Neural-network predictions for real and hypothetical materials

ML-r2SCAN run on CsKGa2H8 in Cc finished: magnetic moment per atom = 0.000 Bohr magnetons per atom